ML-r2SCAN+rVV10 predicts that AgGeSbS₃ in No. 146 has a volume of 23.7 Å³/atom.